A V_N^{0} center in tetragonal Nb4BeN5 in I4/m (nitrogen-rich environment) was studied in ML-r2SCAN meta-GGA, where its energy of formation equals 1.6 eV.